Task: estimate the ML-r2SCAN result for the rhombohedral USm6O12(0001) surface [R-3] (remark: 4f levels left out).
Answer: ionization energy 5.84 eV

Task: estimate the ML-r2SCAN result for the trigonal Hf2N2S(01-11) surface [P-3m1].
Answer: ionization energy 5.37 eV

Q: What does ML-r2SCAN give for the monoclinic TaCrMg2N4(001) surface [P2/m]?
A: The ionization energy is 3.58 eV.

Task: estimate the ML-r2SCAN result for a (112)-oriented surface of tetragonal Ba2GeO4 (dibarium germanate) [I4/mmm].
Answer: ionization energy 4.05 eV

Task: estimate the ML-r2SCAN+rVV10 result for the rhombohedral YRbSe2(10-14) surface [R-3m].
Answer: ionization energy 4.74 eV

Task: estimate the ML-r2SCAN result for the orthorhombic InLiSb4(100) surface [Pnma].
Answer: ionization energy 4.22 eV

Q: What does ML-r2SCAN give for the monoclinic In6Be6Dy7PrAs18(100) surface [C2/m] (remark: 4f levels left out)?
A: The ionization energy is 4.61 eV.

Q: What does ML-r2SCAN+rVV10 give for the wurtz-kesterite SnZnLi2Se4(010) surface?
A: The ionization energy is 6.16 eV.

Q: What does ML-r2SCAN give for the (0001) surface of KTlSc2S4 [P-6m2]?
A: The ionization energy is 2.44 eV.

Q: What does ML-r2SCAN+rVV10 give for the orthorhombic Ba4TlSbO8(010) surface [Cmmm]?
A: The ionization energy is 3.73 eV.

Q: What does ML-r2SCAN give for the orthorhombic calcium difluoride(101) surface?
A: The ionization energy is 8.50 eV.

Q: What does ML-r2SCAN+U+rVV10 give for the tetragonal Mn4LiK11O16(103) surface [I-42m]?
A: The ionization energy is 3.17 eV.